Machine-learning estimates, not calculations

Q: What does surrogate HSE06 give for the F_O substitutional defect directly beside an interstitial N atom in hexagonal La2O3 (remark: shallow levels aren't counted)?
A: The transition level above valence band (0/-1) is 4.75 eV.

Q: What does estimated r2SCAN give for P_int carrying total charge +1 in AlN (P63mc) (wurtzite)?
A: The migration barrier is 1.34 eV.

Q: What does ML-estimated HSE06 give for interstitial Cu next to interstitial N in alpha-Al2O3 (R-3c)?
A: The pair binding energy at total charge -2 is 0.5 eV.

Task: estimate the ML-predicted HSE06 result for S occupying one C site immediately neighbouring one Be atom in place of a host Si atom in 3C-SiC.
Answer: equilibrium binding energy at mid-gap 3.03 eV